Estimated by a model fitted to DFT

estimated HSE06 gives Ti substituting for Si and substitutional Cl on the C site on neighbouring sites in 4H-SiC a pair binding energy at total charge -1 of 1.51 eV.